# Approximate values from a learned model for possibly hypothetical materials (not simulated directly)

ML-DFT-r2SCAN gives Ca₂In₆SiPd₆ (Pmm2) a ΔE_f of -0.6 eV atom⁻¹.

ML-PBEsol + SOC gives V3Fe5 (Im-3m) an electrical resistivity at 300 K of 23 μΩ cm.

ML-r2SCAN+rVV10 gives a (201) slab of Zn₂SnO₄ (Pnma) a specific surface energy of 1.0 J/m².

ML-DFT-r2SCAN predicts that (Cs,In)O_x-inserted amorphous SiO₂/HfO₂ (inserted cations: 75% Cs, 25% In) (remark: a learned potential made the glass; this method failed a lab check; the HfO2 is largely crystalline) has a change in threshold voltage of -1.82 V.